Surrogate-model predictions

Ag5SbS4(110) [Cmc21]/SrCl2(111) [Fm-3m] was studied in estimated r²SCAN+rVV10, where its work of separation equals 0.2 J/m².

Within estimated r²SCAN+rVV10, YSi2(101) [I41/amd]/Cu2CdSiS4(010) [Pmn21] (remark: this method failed a lab check: work of separation) is found to have a work of separation of 0.98 J/m².

ZrSiS(001) [P4/nmm]/In2S3(001) [I41/amd] was studied in estimated r²SCAN+rVV10 (remark: this method failed a lab check: work of separation), where its work of separation equals 0.35 J/m².

Within estimated r²SCAN+rVV10, P42/mnm RuO2(110) on Pnma Nb2C(100) is found to have a work of separation of 4.01 J/m².

Ta(110) on a fluorite-type CoSi2(110) substrate was studied in estimated r²SCAN+rVV10 (remark: this method has passed no lab check, and failed one on pairs that react), where its work of separation equals 4.44 J/m².

Within estimated r²SCAN+rVV10, ScGe2(021) [Cmcm]/MoS2(0001) [P63/mmc] (remark: this method failed a lab check: work of separation) is found to have a work of separation of 0.39 J/m².

HfB2(10-11) [P6/mmm]/ZnF2(110) [P42/mnm] was studied in estimated r²SCAN+rVV10 (remark: this method failed a lab check: work of separation), where its work of separation equals 1.43 J/m².

P-62m TaN(10-10) on C2/m TiO(001) was studied in estimated r²SCAN+rVV10, where its work of separation equals 3.55 J/m².